Neural-network predictions for possibly hypothetical materials (not simulated directly):

formula	symmetry	functional	C12 [GPa]
monoclinic Sr2Nb3Ga3Ni4AgMo	Pm	ML-DFT (r2SCAN)	71
orthorhombic ScNiB4	C222	ML-DFT (r2SCAN)	113
V2Pd4Co3	C2/m	ML-DFT (r2SCAN)	151
orthorhombic BaNdFe2S5	Pmma	ML-r²SCAN+U	39
hexagonal LaCa4Al6	P-6m2	ML-DFT (r2SCAN)	28
tetragonal Ca2Pd4Zn3Sn	P-4m2	ML-DFT (r2SCAN)	67
La4SiGeO4	C2/c	ML-DFT (r2SCAN)	58
tetragonal Sc4Ir2Zn2C	P4/mmm	ML-DFT (r2SCAN)	62